Machine-learning estimates, not calculations

Formula; Symmetry; System; Functional; Remark; Result
wurtzite AlN; P63mc; complex of substitutional C on the N sublattice and a N interstitial; surrogate HSE06; shallow levels aren't counted; transition level above valence band (0/-1) 3.58 eV
alpha-quartz SiO2; P3221; complex of a Fe atom occupying a Si site and substitutional P on the Si sublattice; ML-estimated HSE06; shallow levels aren't counted; location of ε(0/-2) above the valence band edge 6.72 eV
α-Al2O3; R-3c; S_O-Zr_Al complex; ML-predicted HSE06; shallow levels aren't counted; energy of the +5/+3 transition above the valence band top 0.2 eV
fluorite CeO2; -; Y at a site normally held by Ce and the Nb_Ce substitutional defect side by side; estimated HSE06; shallow levels aren't counted; -1/-2 level, VBM-referenced 3.48 eV
wurtzite GaN; -; Lu at a site normally held by Ga next to a single O interstitial; ML-HSE06; shallow levels aren't counted; transition level for 0/-2 relative to the VBM 2.46 eV
anatase TiO2; -; B on Ti's site next to Lu on Ti's site; surrogate HSE06; shallow levels aren't counted; +1/0 ionization level above the VBM 0.78 eV
zinc-blende GaAs; -; 1NN complex of a single I atom replacing As with the W-on-Ga substitution; ML-predicted HSE06; shallow levels aren't counted; transition level for +2/+1 relative to the VBM 0.57 eV
β-Ga2O3; C2/m; Mo_Ga-P_O complex; ML-predicted HSE06; shallow levels aren't counted; thermodynamic +1/0 level above the valence band 2.62 eV
β-Si3N4; -; nearest-neighbour pair of P occupying one N site and substitutional Fe on the Si site; ML-predicted HSE06; shallow levels aren't counted; +2/+1 ionization level above the VBM 0.81 eV
3C-SiC; -; nearest-neighbor pair of a Na atom at an interstitial site and Co at a Si site; ML-predicted HSE06; shallow levels aren't counted; +2/+1 ionization level above the VBM 0.21 eV
orthorhombic Si2N2O; -; O atom occupying a N site paired with Si at an O site; estimated HSE06; shallow levels aren't counted; -1/-3 level relative to the VBM 5.75 eV
monoclinic HfO2; -; Al replacing a Hf atom next to interstitial Fe; estimated HSE06; shallow levels aren't counted; +1/0 charge-state transition energy above the VBM 2.83 eV
2H-WSe2; -; complex of substitutional S on the Se sublattice and a missing Se atom; ML-HSE06; shallow levels aren't counted; ε(0/-1) referenced to the valence band edge 1.08 eV
CuAu-type InGaAs2; -; 1NN complex of the Na-on-Ga substitution with Cu substituting for In, an ordered alloy; estimated HSE06; shallow levels aren't counted; transition level above valence band (0/-1) 0.18 eV
bixbyite In2O3; -; nearest-neighbour pair of Ca on the In sublattice and the O interstitial; ML-estimated HSE06; shallow levels aren't counted; +2/+1 level relative to the VBM 0.18 eV
monoclinic ZrO2; -; Ta substituting for Zr beside a Be_Zr substitution; surrogate HSE06; shallow levels aren't counted; +1/-1 thermodynamic level (from VBM) 1.23 eV